Estimates from a network trained on simulations for materials that may not exist (not calculations).

ML-r2SCAN with hybrid band edges predicts that a Zn0.6Ho0.4O1.2/SiGe stack (remark: a learned potential made the glass; this method failed a lab check; 4f levels left out) has a conduction band offset (CBO, barrier for electrons) of 0.56 eV.
ML-r²SCAN gives the AcLaAl2F12(010) surface in P-1, triclinic (from the bulk band edges) an ionization potential of 9.72 eV.
ML-r2SCAN+rVV10 predicts that bilayer V4Co2PdSe12 (remark: this method failed a lab check) has an ideal work of separation of 0.376 J/m^2.
ML-PBEsol predicts that Ta4GeN3 in P6_3/mmc, hexagonal has a shear modulus of 116 GPa.
ML-r2SCAN+rVV10 predicts that Sc4SrTe7 in P-3m1, trigonal has a directionally averaged lattice thermal conductivity κ_l at 300 K for a monoisotopic composition (Peierls–Boltzmann equation, r2SCAN) of 2.49 W/(m·K).
ML-HSE06 gives BaMo2O4(VO4)2 in P2_1/c, monoclinic a high-frequency dielectric constant of 4.08.
ML-r²SCAN predicts that HfO2 with a Fe3Cu metal gate (remark: a learned potential made the glass; this method failed a lab check) has an effective metal work function of 4.09 eV.
ML-r2SCAN+D3 gives melt-quenched amorphous As23Se60Si17 (remark: a learned potential made the glass) a formation energy of -0.21 eV/atom.
ML-r2SCAN+U predicts that the (11-20) surface of Mg2GaIrO6 in R-3c (from the bulk band edges) has an ionization potential of 5.89 eV.
ML-r²SCAN gives FePd5Au2 in I4/mmm a room-temperature resistivity of 9.0 uOhm cm.
ML-r²SCAN gives amorphous Si72La18Mg10 oxide (remark: a learned potential made the glass) a formation energy of -3.07 eV/atom.
ML-r2SCAN+U gives Ba2CoTaO6 in Immm, orthorhombic an estimated band-gap energy of 1.38 eV.
ML-r2SCAN+rVV10 gives Rb2LiVBr6 in P1 a m_e* of 14.8 mₑ.
ML-r²SCAN predicts that the ZrZn–GaN (10-10) interface has an interfacial energy σ of -0.18 J/m^2.
ML-r2SCAN+rVV10 with HSE06 band edges predicts that Ir (100)/1L-phosphorene (remark: this method failed a lab check) has a Φ_Bn of 0.28 eV.
ML-RPBE predicts that the AgTi4S8(100) surface in F-43m, cubic has a DFT-RPBE adsorption energy E_ads of N of 1.07 eV.
ML-r2SCAN and HSE06 predicts that Ca8Cu2O9 in C2/m, monoclinic has a high-frequency dielectric constant of 3.65.
ML-r2SCAN+rVV10 with HSE06 band edges gives the P2_1/c Zn2B2O5 (001)/Pm-3m RbHgF3 (110) heterojunction a valence band offset ΔE_v (positive if lower in RbHgF3) of -0.30 eV.
ML-HSE06 predicts that the Sb2Bi3S7(100) surface in P2_1/m, monoclinic (from the bulk band edges) has an ionization potential of 5.33 eV.
ML-r2SCAN+rVV10 with HSE06 band edges gives Fd-3m YPt2 (110) on R-3m Bi2GeTe4 (0001) (remark: this method failed a lab check) a Φ_Bn of -0.23 eV.
ML-r²SCAN gives GaO(OH) in P2_1, monoclinic a high-frequency dielectric constant of 3.43.
ML-r2SCAN+rVV10 with HSE06 band edges gives Im-3m Li (100) on P-3m1 MgBe2N2 (10-11) (remark: this method failed a lab check) a Φ_Bn of 2.60 eV.
ML-r2SCAN with HSE06 band edges gives a Pd-on-Zn substitution in Cu2ZnGeSe4 in I-42m, tetragonal (remark: further charges may be stable) a (+1/0) thermodynamic transition level above the valence band edge of 0.14 eV.
ML-HSE06 predicts that Zr2(PO4)2(SO4) in Cc, monoclinic has an estimated band-gap energy of 6.26 eV.